Crystal & Symmetry & Method & Average electron effective mass [m₀] \\
\hline
monoclinic RuIn$_2$O$_5$ & P2$_1$/c, no. 14 & ML-r²SCAN & 3.7 \\